Properties predicted by machine learning for known or invented materials (not simulated directly)

We ran ML-r²SCAN+rVV10 on Fe1 Mg1 Se2 (Aem2) and found that its ZPE is 31.7 meV atom⁻¹.
When Ni2 Os1 (Immm) is calculated with ML-r²SCAN, the stiffness coefficient c11 is 442 GPa.